Estimates only: a machine-learned model predicted what each named method would give, and no value below is a calculation or measurement. Some random noise has been added.

In the case of a pair made of a Mo interstitial defect and a vanadium substitutional in silicon-I, the binding energy (positive if they attract) (between neutral defects) from ML-HSE06 is 1.7 eV.
System: the Fe-Sn pair (FeSi–SnSi) in zinc-blende Si0.5Ge0.5 (F-43m, cubic, an ordered alloy); functional: ML-HSE06; binding energy (positive if they attract) (between neutral defects): 0.10 eV.
The ML-HSE06 number for the association energy for neutral defects (energy released on pairing) of a W–Ag defect pair (W_{Ge}–Ag_{Ge}) in Ge is 0.5 eV.
Estimated association energy for neutral defects (> 0 is attractive) for S on Ge's site next to interstitial W in zinc-blende SiGe (F-43m, an ordered alloy) (ML-HSE06): about 1.1 eV.
Property: binding energy Eb (energy released on pairing) for neutral defects; system: the Cl_Si–Cr_i pair in Si; ML-HSE06 value: 2.2 eV.
Result for S in an interstitial position complexed with a substitutional vanadium impurity in diamond-cubic germanium (Fd3̄m, No. 227), ML-HSE06 level, binding energy of the complex (neutral pair from neutral constituents, > 0 is attractive): 1.5 eV.
System: the SbGa3V complex in diamond-cubic Ge (Fd-3m); functional: ML-HSE06; total complex binding energy (summed formation energies of the neutral constituents minus that of the neutral cluster): about 3.1 eV.
Going by ML-HSE06, the Eb (neutral pair from neutral constituents, energy cost of separating the pair) for a defect pair of boron in an interstitial position and a substitutional niobium impurity (Bᵢ–Nb_Ge) in α-Ge should be about 2.0 eV.
Method: ML-HSE06; property: incremental interstitial binding energy; structure: a single Nb interstitial held at a monovacancy with three Zn substituted in its first shell in diamond cubic Si (Fd-3m) (remark: all defects neutral); value: 2.0 eV.
The predicted neutral-interstitial binding energy for a single Co interstitial held at a monovacancy with three Te substituted in its first shell in diamond cubic silicon, using ML-HSE06, is about 1.71 eV.
If ML-HSE06 is used for Si on Ge's site next to interstitial Al in diamond-cubic Ge (Fd-3m), the resulting binding energy E_b (neutral defects, energy released on pairing) is 0.1 eV.
The binding energy (neutral pair from neutral constituents, positive = bound) for the Sn-Ta pair (Sn_Si–Ta_Si) in diamond cubic Si (Fd-3m), according to ML-HSE06, is 0.9 eV.
If ML-HSE06 is used for the $\mathrm{Zn_{Si}}$–$\mathrm{Ag_{i}}$ complex in silicon (Si), the resulting binding energy (positive if they attract) (between neutral defects) is about 1.49 eV.
Our ML-HSE06 estimate of the binding energy (positive if they attract) (between neutral defects) for the Mg–Cu complex (Mg(Ge)–Cu(Ge)) in zinc-blende Si0.5Ge0.5 (F-43m, No. 216, atomically ordered alloy) is about 0.83 eV.
For Pt on Ge's site next to interstitial Cr in zinc-blende SiGe (F-43m, an ordered alloy), the ML-HSE06 pair binding energy (energy cost of separating the pair) for neutral pair from neutral constituents is about 1.83 eV.
Note that the ML-HSE06 complex binding energy (energy cost of separating the pair) for neutral pair from neutral constituents for the iron-nickel pair (Fe_Si–Ni_i) in diamond cubic Si is 1.60 eV.
